Rough figures, taken from calculations and perturbed at random.

Modelling the InAs/AlSb interface grown on GaSb(001) with approximate HSE06 + SOC, one finds that the conduction band step from InAs to AlSb is about 1.31 eV.
According to approximate r²SCAN with HSE06 band edges, the p-SBH for the CrB/AlN(000-1) interface (remark: this method failed its lab check) equals about 3.43 eV.
Property: electron Schottky barrier shift Δφ_Bn; system: substitutional In on Si site 2 of plane 2, with 4 Si nearest neighbors, in sample 4 of an amorphous Ti0.33Si0.67 contact to Si; approximate r²SCAN (VASP, unrelaxed, k points: 2, spin orbit: False) value: about 0.66 eV.
Within approximate r²SCAN+rVV10 with HSE06 band edges, the valence band step from GeS to Ga2O3 for rhombohedral Ga2O3(0001) deposited on orthorhombic GeS(100) comes to -2.9 eV.
Within the approximate r2SCAN approximation, the solute energy within In0.5Ga0.5As referenced to that within InP for Ga- or In-site Zn at the In0.5Ga0.5As-on-InP(001) interface (1.43×10¹⁴/cm²) takes the value about -0.17 eV.
The table lists the approximate r2SCAN activation energy of the diffusion coefficient for migration of the In_Pt–Vac_Pt pair in Pt as about 1.5 eV.
In approximate r2SCAN, the metastable E(+/2+) - E_VBM associated with a pair made of a strontium dopant on a hafnium site and a tungsten dopant on a hafnium site (Sr_Hf–W_Hf) in ZrHfO4 (Pc, #7, compositionally ordered alloy) (remark: the host may rearrange around Sr_Hf–W_Hf(+2)) is about 0.05 eV.
Property: conduction band step from BeS to HgCdO2; system: C2/m HgCdO2(100) on F-43m BeS(110); approximate r²SCAN+rVV10 with HSE06 band edges value: about -2.30 eV.
We report the approximate r2SCAN binding energy of the complex (isolated defects minus complex) for N_O⁻ + Sn_In⁺ ⇌ (N_O-Sn_In)⁰ for N on O's site next to Sn on In's site in bixbyite In2O3 (Ia-3) as about 0.2 eV.
